Surrogate-model predictions

Calculations on Y substituting for Ge directly beside one Mn atom in place of a host Ge atom in argutite (GeO2) with ML-predicted HSE06 yield a fixed-charge binding energy (q = -2) of -0.26 eV.
Calculations on Li on Ga's site next to Sn on Ga's site in wurtzite GaN with ML-HSE06 (remark: shallow levels aren't counted) yield a 0/-1 thermodynamic level below the CBM of 2.41 eV.
With ML-estimated HSE06, we obtain for interstitial N in the first coordination shell of Sn on the Si sublattice in SiGe, ordered as zinc blende (the real alloy is random) a neutral binding energy of 0.12 eV.
Calculations on a complex of a single As atom replacing O and an extra Cr atom between lattice sites at nearest-neighbour separation in B4 ZnO with ML-predicted HSE06 yield a pair binding energy at total charge +3 of 0.64 eV.
With estimated HSE06, we obtain for the nearest-neighbour configuration of an interstitial C atom and the Cu interstitial in silicon (remark: shallow levels aren't counted) a 0/-1 level relative to the VBM of 0.8 eV.
With ML-predicted HSE06, we obtain for the C_Si substitutional defect as a nearest neighbour of Y at a site normally held by Si in beta-Si3N4 a binding energy of the complex formed via C_Si(+1) + Y_Si(0) → C_Si–Y_Si(+1) of 1.6 eV.
Calculations on the nearest-neighbour configuration of Na occupying one Si site and substitutional As on the Si site in low quartz (SiO2) with surrogate HSE06 (remark: shallow levels aren't counted) yield a transition level for +1/0 relative to the VBM of 1.25 eV.
Calculations on Hf migration by the vacancy mechanism in GaSb (F-43m) (zinc-blende, on Ga's site, paired with a vacancy of Ga, charge 0) with ML-HSE06 yield a migration energy of 1.91 eV.
With estimated HSE06, we obtain for a complex of Si replacing an In atom and a Co interstitial in bixbyite In2O3 a binding energy (positive if they attract) (Si_In(+1) + Co_i(+2) → Si_In–Co_i(+3)) of -0.03 eV.
Calculations on F on the C site next to a C vacancy in diamond (C) with estimated HSE06 yield a binding energy of the pair in charge state -1 of 5.4 eV.
Calculations on a single P atom replacing Hf paired with substitutional Al on the Hf site at nearest-neighbour distance in monoclinic HfO2 with ML-HSE06 yield a binding energy in the neutral charge state of 4.16 eV.
With ML-HSE06, we obtain for the Sr_La-F_i pair in A-type La2O3 a binding energy (positive if they attract) (Fermi level at mid-gap) of 0.14 eV.
Calculations on interstitial vanadium diffusion in 3C-SiC (charge state +1) with estimated DFT-r2SCAN yield a migration barrier of 2.84 eV.
Calculations on Nb on the Zr site beside Ba in place of one Zr atom in monoclinic ZrO2 (P21/c) with estimated HSE06 yield a Fermi-level-dependent binding energy at mid-gap of 0.64 eV.
Calculations on Fe on In's site next to Sn on In's site in crystalline InGaZnO4, with Ga and Zn ordered in rows with surrogate HSE06 yield a binding energy of the pair in charge state +2 of -0.31 eV.
Calculations on Mo replacing a Ti atom paired with a S_O substitution in rutile TiO2 with estimated HSE06 (remark: shallow levels aren't counted) yield an energy of the +4/+2 transition above the valence band top of 1.41 eV.
With ML-predicted HSE06, we obtain for one Ni atom in an interstitial position and a single S atom replacing O side by side in β-Ga2O3 (C2/m) an energy gain upon S_O(+2) + Ni_i(+2) → S_O–Ni_i(+4) of -0.86 eV.
With estimated HSE06, we obtain for the O_i defect immediately neighbouring the Sr_Hf substitutional defect in HfZrO4 (Pc) (an ordered alloy) an energy gain upon Sr_Hf(-2) + O_i(-2) → Sr_Hf–O_i(-4) of 0.18 eV.
Calculations on a nearest-neighbor pair of a K atom at an interstitial site and Ge at an Y site in cubic Y2O3 (Ia-3) with surrogate HSE06 (remark: shallow levels aren't counted) yield a 0/-1 charge-state transition energy above the VBM of 4.74 eV.
With estimated HSE06, we obtain for a complex of one Ca atom in place of a host Al atom and the Cl_N substitutional defect at nearest-neighbour separation in wurtzite AlN a binding energy (positive if they attract) (between neutral defects) of 4.72 eV.
Calculations on vacancy-mediated rhenium diffusion in TiC (Fm-3m) (rock-salt, on Ti's site, paired with a vacancy of Ti) with ML-r2SCAN yield a migration enthalpy of 5.29 eV.
Calculations on a complex of a Ga atom occupying a Be site and In at a Be site in wurtzite BeO (P63mc) with ML-predicted HSE06 yield a binding energy (positive if they attract) (Fermi level at the valence band's top) of -0.84 eV.
With ML-estimated HSE06, we obtain for the Te_O-Ni_i pair in sinoite (Si2N2O) a neutral complex dissociation energy of 0.76 eV.
Calculations on an extra, interstitial H atom beside a F_S substitution in 2H-WS2 (P63/mmc) with ML-HSE06 yield a binding energy when E_F lies at mid-gap of 1.1 eV.
Calculations on the Ga_As-F_i pair in zinc-blende GaAs with ML-HSE06 (remark: shallow levels aren't counted) yield a -2/-3 ionization level above the VBM of 1.26 eV.
Calculations on I_int in charge state +1 in bulk 2H-MoS2 with ML-r2SCAN yield a rate-limiting migration barrier of 0.73 eV.
With ML-HSE06, we obtain for a magnesium atom occupying a tin site paired with a vacancy on the tin site in rutile SnO2 a binding energy (positive if they attract) (Mg_Sn(+1) + v_Sn(0) → Mg_Sn–v_Sn(+1)) of 2.1 eV.
With surrogate HSE06, we obtain for Te on O's site next to a vacancy of O in α-Al2O3 (remark: shallow levels aren't counted) a (0/-1) level measured from the valence band maximum of 7.34 eV.
Calculations on Br on interstitial sites with charge -1 in zinc-blende ZnS with ML-HSE06 yield a migration energy of 0.71 eV.
With ML-HSE06, we obtain for P on Ge's site next to interstitial Cr in germanium a binding energy (positive if they attract) (P_Ge(+1) + Cr_i(+1) → P_Ge–Cr_i(+2)) of -0.19 eV.
With surrogate HSE06, we obtain for the Li interstitial next to the vanadium interstitial in cubic Sc2O3 (Ia-3) a binding energy (positive if they attract) (Li_i(+1) + vanadium_i(+3) → Li_i–vanadium_i(+4)) of -0.55 eV.
With ML-estimated r2SCAN, we obtain for the +1 state of mobile interstitial Br in litharge-type SnO a kinetic barrier to long-range diffusion of 0.67 eV.